Neural-network predictions for possibly hypothetical materials

ZrW2(111) [Fd-3m] on a MgS(100) [Fm-3m] substrate / ML-r2SCAN+rVV10 with HSE06 band edges (remark: this method failed a lab check) / electron injection barrier 0.70 eV
TiN(100) [Fm-3m] on a TaON(100) [P2_1/c] substrate / ML-r2SCAN+rVV10 with HSE06 band edges (remark: this method failed a lab check) / electron injection barrier 0.32 eV
P63/mmc Ti(10-10) on F-43m CdSe(100) / ML-r2SCAN+rVV10 with HSE06 band edges (remark: this method failed a lab check) / electron injection barrier 0.08 eV
BiTi8O7(010) [Cmmm] on an AlGaN2(010) [Pmc2_1] [wurtzite (10-10)] substrate / ML-r2SCAN+rVV10 with HSE06 band edges (remark: this method failed a lab check) / electron injection barrier 1.63 eV
Cu(110) [Fm-3m] on a CrSBr(001) [Pmmn] substrate / ML-r2SCAN+rVV10 with HSE06 band edges (remark: this method failed a lab check) / electron injection barrier 0.32 eV
P-3m1 TiSe2(0001) on P63/m AcCl3(10-10) / ML-r2SCAN+rVV10 with HSE06 band edges (remark: this method failed a lab check) / electron injection barrier 3.31 eV
IrO2(100) [P4_2/mnm] on a Pr2O2S(0001) [P-3m1] substrate, coincidence cell 4 / ML-r2SCAN+rVV10 with HSE06 band edges (remark: this method failed a lab check; 4f levels left out) / electron injection barrier 2.37 eV
CuTe(001) [Pmmn] on a Ba2PbO4(001) [I4/mmm] substrate / ML-r2SCAN+rVV10 with HSE06 band edges (remark: this method failed a lab check) / electron injection barrier 1.38 eV
Y3Ge5(001) [Fdd2] on a BaCu2O2(100) [I4_1/amd] substrate / ML-r2SCAN+rVV10 with HSE06 band edges (remark: this method failed a lab check) / electron injection barrier 0.79 eV
P6/mmm TaB2(0001) on Fd-3m Si(111) / ML-r2SCAN+rVV10 with HSE06 band edges (remark: this method failed a lab check) / electron injection barrier 0.39 eV
NbO(110) [Pm-3m] on a CrBr3(0001) [R-3] substrate / ML-r2SCAN+rVV10 with HSE06 band edges (remark: this method failed a lab check) / electron injection barrier 0.79 eV
Pd(100) [Fm-3m] on a SrPo(100) [Fm-3m] substrate / ML-r2SCAN+rVV10 with HSE06 band edges (remark: this method failed a lab check) / electron injection barrier 0.73 eV
YNi2(110) [Fd-3m] on a GeTe(100) [Fm-3m] substrate / ML-r2SCAN+rVV10 with HSE06 band edges (remark: this method failed a lab check) / electron injection barrier 0.38 eV
Hf2Si(001) [I4/mcm] on an Al2O3(01-12) [R-3c] substrate / ML-r2SCAN+rVV10 with HSE06 band edges (remark: this method failed a lab check) / electron injection barrier 3.21 eV
TaTe2(20-1) [C2/m] on a BaNiO3(10-10) [P6_3/mmc] substrate / ML-r2SCAN+rVV10 with HSE06 band edges (remark: this method failed a lab check) / electron injection barrier 1.77 eV
C2/m NbSb2(001) on I4/mmm Sr2TiO4(001) / ML-r2SCAN+rVV10 with HSE06 band edges (remark: this method failed a lab check) / electron injection barrier -0.01 eV